Estimated by a model fitted to DFT

Q: What does ML-r2SCAN+rVV10 give for a film of cubic Ag2O (100) on trigonal CdAs2O6 (10-12)?
A: The W_sep is 1.65 J/m².

Q: What does ML-r2SCAN+rVV10 give for a film of cubic FeRh (100) on orthorhombic Sr3P4 (010) (remark: this method failed a lab check: work of separation)?
A: The W_sep is 2.33 J/m².

Q: What does ML-r2SCAN+rVV10 give for I41/amd Mo2N(001) on P63/mmc Ti3Al(10-10)?
A: The W_sep is 4.21 J/m².

Task: estimate the ML-r2SCAN+rVV10 result for a film of orthorhombic Y4C5 (010) on rhombohedral YOF (0001) (remark: this method failed a lab check: work of separation).
Answer: W_sep 1.16 J/m²

Task: estimate the ML-r2SCAN+rVV10 result for a film of hexagonal MnAs (10-10) on orthorhombic ZrSi (010).
Answer: W_sep 1.76 J/m²

Q: What does ML-r2SCAN+rVV10 give for a film of fcc Pt (110) on cubic TiC (100)?
A: The W_sep is 3.3 J/m².

Q: What does ML-r2SCAN+rVV10 give for a film of L21 Co2FeAl (111) on orthorhombic Fe3Al2Si4 (021)?
A: The W_sep is 4.42 J/m².

Task: estimate the ML-r2SCAN+rVV10 result for a film of rhombohedral Bi4Se3 (0001) on cubic LaZn (110).
Answer: W_sep 1.95 J/m²

Task: estimate the ML-r2SCAN+rVV10 result for Pbcn W2C(010) on Pnnm FeAs2(010) (remark: this method failed a lab check: work of separation).
Answer: W_sep 2.98 J/m²

Q: What does ML-r2SCAN+rVV10 give for La(111) on TiAl-ended Ti3AlC(111) (antiperovskite structure) (remark: this method has passed no lab check, and failed one on pairs that react)?
A: The W_sep is 2.52 J/m².

Q: What does ML-r2SCAN+rVV10 give for a film of hexagonal Ni3N (10-11) on cubic ScPt3 (100)?
A: The W_sep is 4.08 J/m².

Task: estimate the ML-r2SCAN+rVV10 result for F-43m BeTe(111)A on P63mc CdBr2(0001) [4H polytype].
Answer: W_sep 0.29 J/m²

Task: estimate the ML-r2SCAN+rVV10 result for a film of rhombohedral Bi (01-12) on hexagonal Zr (0001).
Answer: W_sep 2.68 J/m²

Task: estimate the ML-r2SCAN+rVV10 result for Pnna GeAsSe(001) on R-3c InF3(10-14).
Answer: W_sep 0.37 J/m²

Task: estimate the ML-r2SCAN+rVV10 result for a film of cubic TmAu (100) on anti-Ruddlesden–Popper Ca4Bi2O (001) (remark: this method failed a lab check: work of separation).
Answer: W_sep 1.26 J/m²

Task: estimate the ML-r2SCAN+rVV10 result for a film of tetragonal PaAs2 (001) on monoclinic Ni3Sn4 (20-1).
Answer: W_sep 1.52 J/m²